ML-r2SCAN with hybrid band edges predicts that the amorphous NbTaO5/AlGaAs2 heterojunction (remark: a learned potential made the glass; this method failed a lab check) has an electron barrier of -0.02 eV.
ML-r2SCAN predicts that a neutral missing Se atom in lanthanum selenide La2Se3 (Pnma) (under selenium-rich conditions) has a defect formation energy of 3.35 eV.